Estimates, from a fitted model

ML-estimated mean atomic volume [Å³]
NaSrScSn2O7: 12.52
Pr1.98La0.02SeO2: 19.59
Nb1.66Ta0.2AgS4: 19.10
KNaGeF6: 14.51
CaC5ON9Ag3: 14.63
cubic Ba2NaOsTe6 (Fm-3m): 32.3
TbCPd3: 14.77
ReZr3O8: 11.33
H2NdO3: 10.45
V2W: 14.51
Mg3SiS5: 19.70
K1.2Rb0.8CuC2O6 (Fdd2): 14.54
RbReH2S2O9: 13.91
STeO: 21.1
orthorhombic CsNaMgP2O7 (Pna2_1): 14.44
LaHf2H11: 8.95
NaH4SeNO4: 11.08
RbSrF3: 20.1
Au0.96Na0.04Se: 23.3
NaScH8N2F6: 9.00
Au0.98F12P2Rh0.02Sb: 16.34
Ce2PtMn3: 19.74
RhSiAs: 15.49
RbInTe2: 36.9